Estimates for ideal, clean interfaces

c-BN (100) deposited on BaHfN₂ (001) / estimated r2SCAN+rVV10 / work of separation 1.3 J/m²
MgI₂ (01-11) deposited on SrMg₂Sb₂ (0001) / estimated r2SCAN+rVV10 / work of separation 0.41 J/m²
Ti₅Al₂C₃ (0001) deposited on GaAs (111)A / estimated r2SCAN+rVV10 (remark: this method failed a lab check: work of separation) / work of separation 2.98 J/m²
Fm-3m LaSe(100) on P4/mmm Sr2Nb5O9(001) / estimated r2SCAN+rVV10 / work of separation 2.11 J/m²